# Approximate values from a learned model for possibly hypothetical materials (not calculations)

| compound | space group | functional | interband ε_2 at 1.25 eV |
|---|---|---|---|
| MgFe2CoIr5Ru4 | Fdd2 | ML-r²SCAN | 63 |
| Sc6P3Se2Te | C2/m | ML-r²SCAN | 5.31 |
| intermetallic Ti2InCo | Pmma | ML-r²SCAN | 29.5 |
| YNb2As (yttrium niobium arsenide) | Cmcm | ML-r²SCAN | 27.5 |
| intermetallic CaRhIn | P21/c | ML-r²SCAN | 23.2 |
| Ta4SnC2Se | P-6m2 | ML-r²SCAN | 34.6 |
| BaEuCu2Sb2 | P-3m1 | ML-r2SCAN+rVV10 | 3.31 |
| Mg8Al2Ga3 | Cmcm | ML-r²SCAN | 50.7 |
| intermetallic SrGa4Zn8 | P-42c | ML-r²SCAN | 54.3 |
| Rh4Ge5Ga | P4/mmm | ML-r²SCAN | 28.3 |
| RhGe13 (rhodium germanide) | Fm-3c | ML-r²SCAN | 16.4 |
| BaIr2Si2 | Fddd | ML-r²SCAN | 16.5 |
| NiRh2Cu | P4mm | ML-r²SCAN | 59.5 |
| intermetallic Y2LaMg6 | P6/mmm | ML-r²SCAN | 26.9 |
| LiHoGe (lithium holmium germanide) | P63mc | ML-r²SCAN | 14.9 |
| intermetallic Cu2AuAl | I4/mmm | ML-r²SCAN | 16.4 |